Surrogate-model predictions for real and hypothetical materials (not first-principles results):

Mg$_4$In$_4$Ga$_2$Au (No. 71); ML-DFT (r2SCAN); product of electrical resistivity ρ and carrier mean free path λ 12.5 ×10⁻¹⁶ Ω m²